These calculated values have been blurred a little, so none is exact.

For arsenic in molybdenum at 700 K, approximate r2SCAN gives the segregation energy at the deepest site as about -1.62 eV.
In the approximate r2SCAN description of titanium in platinum at 500 K, the segregation energy at the deepest site is about -0.19 eV.
Result for osmium in ruthenium at 400 K, approximate r2SCAN level, segregation energy at the deepest site: about -0.22 eV.
Within the approximate r2SCAN approximation, the segregation energy at the deepest site for cadmium in molybdenum at 500 K takes the value about -1.39 eV.
The segregation energy at the deepest site for lead in aluminum at 800 K, according to approximate r2SCAN, is -1.29 eV.
Next is carbon in rhodium at 550 K, where approximate r2SCAN puts the segregation energy at the deepest site at -1.1 eV.
For tin in rhodium at 400 K, we find the approximate r2SCAN segregation energy at the deepest site to be about -0.47 eV.
This section concerns mercury in palladium at 450 K, whose segregation energy at the deepest site in approximate r2SCAN is -0.47 eV.
For Hf in Ag at 800 K, the segregation energy at the deepest site at the approximate r2SCAN level of theory is 0.3 eV.
Approximate r2SCAN segregation energy at the deepest site for zirconium in iridium at 750 K: about -1.17 eV.
[approximate r2SCAN] The segregation energy at the deepest site for thallium in titanium at 600 K is about -0.25 eV.
Method: approximate r2SCAN; property: segregation energy at the deepest site; structure: iodine in palladium at 600 K; value: about -1.01 eV.
For F in Co at 700 K, we find the approximate r2SCAN segregation energy at the deepest site to be -1.84 eV.
Density functional theory with approximate r2SCAN puts the segregation energy at the deepest site for Sb in Ti at 450 K at -0.86 eV.
With exchange and correlation described by approximate r2SCAN, the segregation energy at the deepest site for lithium in gold at 500 K is about 0.38 eV.
For the segregation energy at the deepest site for tantalum in ruthenium at 850 K, the approximate r2SCAN value is -0.54 eV.
For bismuth in palladium at 700 K, the approximate r2SCAN segregation energy at the deepest site is about -0.63 eV.
In the case of silicon in rhodium at 700 K, the segregation energy at the deepest site from approximate r2SCAN is about -1.05 eV.
